Values estimated by a neural network for possibly hypothetical materials.

Cu7Pd5 (space group #12), Cu diffusion via vacancies, path: the easiest
functional: ML-r2SCAN on a learned potential's paths
migration energy: 0.8 eV

GeSbTe (space group Pnna), (110) surface
functional: ML-r2SCAN+rVV10
ionization potential: 5.2 eV

NiFe5(AsO4)6 (space group #1)
functional: ML-r2SCAN+U
ΔHf: -1.5 eV atom⁻¹

Zn0.9375Mg0.0625S0.125Se0.875–InGaP (In content 43.75%) heterointerface, pseudomorphic on GaAs(110)
functional: ML-HSE06 with spin–orbit coupling
remark: this method failed a lab check
valence band offset of the first layer with respect to the second layer: -0.6 eV